// Pb0.88Sn0.12O: ML-estimated band gap is 2.60 electron-volts

// RbBMoWO8: ML-estimated static permittivity is 18

// TiFeCuS4: ML-estimated band gap is 0.30 electron-volts

// Mg3LaScS6: ML-estimated band gap is 3.14 electron-volts

// Sr2EuNbO6: ML-estimated modulus of elasticity is 160 GPa

// ScSnTe3Pt3: ML-estimated formation enthalpy is -0.76 eV/at.

// RbYTe3Hg: ML-estimated band gap is 1.69 electron-volts

// CaSb: ML-estimated Debye temperature is 240 kelvins

// Zn0.18Be0.82Te: ML-estimated bulk modulus is 64 GPa

// TiFe0.82Ni1.18Al (Fm-3m, #225): ML-estimated lattice constant a is 5.182 Å

// Ti3Al2Mg3O12: ML-estimated Debye temperature is 650 kelvins

// Rb2Ta4S11: ML-estimated band gap is 1.30 electron-volts